Rough figures, taken from calculations and perturbed at random

1. polar orthorhombic HfO2, nearest-neighbor pair of the Hf vacancy and a Zr_Hf substitution: approximate HSE06 (remark: Zr_Hf–v_Hf(0) has rearranged away from the named sites; the host may rearrange around Zr_Hf–v_Hf(0); the host may rearrange around Zr_Hf–v_Hf(-1); Zr_Hf–v_Hf can rearrange into a lower defect) 0/-1 ionization level above the VBM 1.28 eV